Ca<sub>2</sub>LaMoNO<sub>5</sub> (space group Cmc2<sub>1</sub>) by ML-HSE06 hybrid DFT -> predicted VBM–CBM gap 4.40 eV
CdGa<sub>4</sub>Sb<sub>4</sub>Se (space group R3m), N-on-Se substitution (NSe) by ML-HSE06 hybrid DFT (remark: further charges may be stable) -> acceptor ionization energy (0/−1) 0.02 eV
Ag<sub>2</sub>SO<sub>4</sub>(001) contacted by Co<sub>2</sub>FeAl(110) by ML-r2SCAN+rVV10 with HSE06 band edges (remark: this method failed a lab check) -> electron injection barrier 1.14 eV
Cd<sub>2</sub>LaNb<sub>2</sub> (space group P2/m) by ML-r2SCAN meta-GGA -> free-carrier plasma frequency 3.62 eV
Tb3InN (space group Pm-3m), neutral N vacancy, N-rich by ML-r2SCAN meta-GGA -> E<sub>f</sub> 4.66 eV
Zn<sub>x</sub>Cd<sub>1−x</sub>Se (x = 0.375)/AlAs<sub>1−x</sub>Sb<sub>x</sub> (x = 0.6875) heterostructure, strained to InP (001) by ML-HSE06+SOC (remark: this method failed a lab check) -> valence-band offset (Zn<sub>0.375</sub>Cd<sub>0.625</sub>Se minus AlAs<sub>0.3125</sub>Sb<sub>0.6875</sub>) -1.15 eV
F<sub>6</sub>MnSb (space group Fm-3m) by ML-HSE06 hybrid DFT -> optical permittivity ε<sub>opt</sub> 2.25
Al<sub>2</sub>Ca<sub>3</sub>Pd<sub>6</sub> (space group Im-3m) by ML-r2SCAN meta-GGA -> shear modulus μ 38.7 GPa